| Compound | Symmetry | Theory | Hole effective mass [m_e] |
|---|---|---|---|
| BaHg$_2$ZnF$_8$ | P2/m, no. 10 | ML-r2SCAN | 5 |
| GaTeCl$_7$ | Pc, no. 7 | ML-r2SCAN+rVV10 | 7 |